Surrogate-model predictions

formula  functional  remark  work of separation W_sep [J/m2]
Sn (100) on a zircon-type YVO4 (110) substrate  surrogate r²SCAN+rVV10  this method failed a lab check: a work of adhesion's change between two substrates  0.4
HfB2 (10-11) (P6/mmm)/CuAl (11-2) (C2/m) junction  surrogate r²SCAN+rVV10  -  3.2
I4/mcm W2B(001) on P-4m2 AlInP2(112) [zincblende (110)]  surrogate r²SCAN+rVV10  this method failed a lab check: work of separation  3.4
AgMg (110) on a Ti-terminated Mn5Si3-type Ti5Si3 (10−11) substrate  surrogate r²SCAN+rVV10  this method has passed no lab check, and failed one on pairs that react  2.3
TaN (10-10) (P-6m2)/YSe (100) (Fm-3m) junction  surrogate r²SCAN+rVV10  -  1.9
Al (100) (Fm-3m)/YPO4 (110) (I4_1/amd) junction  surrogate r²SCAN+rVV10  this method failed a lab check: work of separation  0.6
CuGaS2 (110) (I-42d)/ZrSe3 (001) (P2_1/m) junction  surrogate r²SCAN+rVV10  -  0.4
Ni3Si (111) (Pm-3m)/Al5C3N (0001) (P6_3/mmc) junction  surrogate r²SCAN+rVV10  this method failed a lab check: work of separation  1.9
Sn (100) (I4_1/amd)/MnO2 (110) (P4_2/mnm) junction  surrogate r²SCAN+rVV10  this method failed a lab check: work of separation  1.5
CoAl (110) (Pm-3m)/MnO (100) (Fm-3m) junction  surrogate r²SCAN+rVV10  this method failed a lab check: work of separation  1.4
CaSnO3 (010) (Pnma)/ZnSnP2 (100) (I-42d) junction  surrogate r²SCAN+rVV10  -  1
Nb4AlC3 (0001) (P6_3/mmc)/YAg (100) (Pm-3m) junction  surrogate r²SCAN+rVV10  -  3